Q: What does ML-r2SCAN+rVV10 give for PdSiSe4 (#36)?
A: The Im ε_inter at ħω = 3 eV is 9.